Approximate values: calculated results with some random noise added.

Based on approximate HSE06, the binding energy (neutral defects, positive if bound) for a Si–F defect pair (Si_C–F_i) in 4H-SiC is estimated at about 1.3 eV.
For Te on As's site next to a vacancy of Ga in CuAu-I ordered InGaAs2 (P-4m2, an ordered alloy) (remark: v_Ga can rearrange into a lower defect), approximate HSE06 gives the binding energy (neutral defects, positive if bound) as 1.4 eV.
Note on N on O's site next to Y on Sn's site in α-SnO (P4/nmm) (remark: N_O–Y_Sn(0) has rearranged away from the named sites): binding energy (neutral defects, positive if bound) with approximate HSE06 is 0.83 eV.
For a Fe–Ge defect pair (Fe_Ga–Ge_Ga) in hexagonal GaN, the binding energy (neutral defects, positive if bound) at the approximate HSE06 level of theory is 0.92 eV.
In the approximate HSE06 description of an O–vacancy defect pair (O_N–V_B) in h-BN (P63/mmc) (remark: v_B can rearrange into a lower defect), the binding energy (neutral defects, positive if bound) is 6.55 eV.
With the approximate HSE06 functional, the binding energy (neutral defects, positive if bound) for a C–N defect pair (C_Si–N_i) in diamond cubic Si works out to about 1.03 eV.
Next is La on Hf's site next to Sn on Hf's site in monoclinic HfO2 (P21/c), where approximate HSE06 puts the binding energy (neutral defects, positive if bound) at 0.33 eV.
